Surrogate-model predictions

Within estimated HSE, Ti on Sn's site next to interstitial F in rutile SnO2 in P42/mnm is found to have a binding energy (positive if they attract) (between neutral defects) of 0.55 eV.
A defect pair of K in an interstitial position and a N-on-O substitution in sapphire (aluminum oxide) was studied in ML-estimated HSE, where its binding energy (positive if they attract) (N_O(-1) + K_i(-1) → N_O–K_i(-2)) equals 0.13 eV.
Within surrogate HSE, a defect pair of a Sr-on-Ga substitution and a B-on-Ga substitution in zinc-blende gallium(III) arsenide in F-43m, #216 is found to have a binding energy (positive if they attract) (between neutral defects) of 0.48 eV.
A defect pair of a native O interstitial and a Ta-on-Ga substitution in β-gallium(III) oxide was studied in estimated HSE, where its binding energy (positive if they attract) (Ta_Ga(+2) + O_i(0) → Ta_Ga–O_i(+2)) equals 0.34 eV.
Cl on P's site next to Nb on Ga's site in zinc-blende GaP in F-43m was studied in estimated HSE, where its binding energy (positive if they attract) (Fermi level at mid-gap) equals 0.65 eV.
A defect pair of a P-on-C substitution and a K-on-Si substitution in 4H-silicon carbide was studied in ML-estimated HSE, where its binding energy (positive if they attract) (K_Si(0) + P_C(+1) → K_Si–P_C(+1)) equals 0.58 eV.
Within ML-estimated HSE, a defect pair of a Se-on-O substitution and a La-on-Hf substitution in m-hafnia is found to have a binding energy (positive if they attract) (La_Hf(-1) + Se_O(+6) → La_Hf–Se_O(+5)) of 1.75 eV.
A defect pair of K in an interstitial position and Be in an interstitial position in alpha-quartz silicon dioxide in P3_221, #154 was studied in surrogate HSE, where its binding energy (positive if they attract) (Be_i(0) + K_i(+1) → Be_i–K_i(+1)) equals 0.91 eV.
Within ML-estimated HSE, a defect pair of a Zn-on-W substitution and a Hf-on-W substitution in 2H-tungsten diselenide in P6_3/mmc, #194 is found to have a binding energy (positive if they attract) (Hf_W(0) + Zn_W(0) → Hf_W–Zn_W(0)) of 0.66 eV.
Interstitial Co next to interstitial Mn in diamond cubic Si in Fd-3m was studied in ML-predicted HSE, where its binding energy (positive if they attract) (Fermi level at the valence band's top) equals -0.34 eV.
Within surrogate HSE, a defect pair of a B-on-Si substitution and an Ag-on-Si substitution in β-silicon nitride is found to have a binding energy (positive if they attract) (Ag_Si(-2) + B_Si(-1) → Ag_Si–B_Si(-3)) of -0.42 eV.
A defect pair of Na in an interstitial position and a substitutional Si atom in diamond (carbon) was studied in estimated HSE, where its binding energy (positive if they attract) (between neutral defects) equals -0.18 eV.
Cd on Cu's site next to a vacancy of Cu in Cu2O in Pn-3m was studied in ML-predicted HSE, where its binding energy (positive if they attract) (Cd_Cu(+1) + v_Cu(-1) → Cd_Cu–v_Cu(0)) equals 1.28 eV.
A defect pair of a native Zr interstitial and a Ta-on-Zr substitution in monoclinic zirconium dioxide in P2_1/c, #14 was studied in ML-predicted HSE, where its binding energy (positive if they attract) (Ta_Zr(0) + Zr_i(0) → Ta_Zr–Zr_i(0)) equals 0.9 eV.
A defect pair of Cl in an interstitial position and a Si-on-O substitution in wurtzite zinc(II) oxide in P6_3mc, #186 was studied in ML-predicted HSE, where its binding energy (positive if they attract) (Si_O(+1) + Cl_i(+1) → Si_O–Cl_i(+2)) equals 0.64 eV.
A defect pair of a Mg-on-Sc substitution and an I-on-O substitution in cubic scandia in Ia-3, #206 was studied in ML-HSE, where its binding energy (positive if they attract) (Fermi level at mid-gap) equals 1.11 eV.